* Fr2KNiF6 in I4/mmm: ML-r2SCAN+U shifted to the HSE06 gap ideal solar cell efficiency for a 0.5 μm thick absorber with direct absorption only 1.0 %
* ScTiO3 in R-3: ML-r2SCAN+U shifted to the HSE06 gap ideal solar cell efficiency for a 0.5 μm thick absorber with direct absorption only 13.7 %
* Dy9AlIn7GaS27 in P21/m: ML-r2SCAN shifted to the HSE06 gap ideal solar cell efficiency for a 0.5 μm thick absorber with direct absorption only 6.5 %
* C10Cl17NO in P-1: ML-r2SCAN+rVV10 shifted to the HSE06 gap ideal solar cell efficiency for a 0.5 μm thick absorber with direct absorption only 0.0 %
* Ca2La8Cr5Zr5O30 in P-1: ML-r2SCAN+U shifted to the HSE06 gap ideal solar cell efficiency for a 0.5 μm thick absorber with direct absorption only 16.1 %
* K2LiGaMo3O12 in Imm2: ML-r2SCAN shifted to the HSE06 gap ideal solar cell efficiency for a 0.5 μm thick absorber with direct absorption only 0.0 %
* NaYO2 in P2_1/c: ML-r2SCAN shifted to the HSE06 gap ideal solar cell efficiency for a 0.5 μm thick absorber with direct absorption only 0.0 %
* Ac4Pd2ThTe8 in I-4: ML-r2SCAN shifted to the HSE06 gap with spin–orbit coupling ideal solar cell efficiency for a 0.5 μm thick absorber with direct absorption only 23.3 %